KO(010) [Cmce] on a Ba₂CaWO₆(001) [I4/m] substrate | ML-r²SCAN+rVV10 with HSE06 band edges | VBO (KO − Ba₂CaWO₆) 0.98 eV
Al4 Co7 Ga1 Zr2 (P3̄m1) | ML-revTPSS | estimated bandgap energy 0.00 eV